Approximate values from a learned model (not simulated directly):

compound  symmetry  method  predicted electronic band gap [eV]
In4Zr3N8  C2/m  ML-HSE06  1.9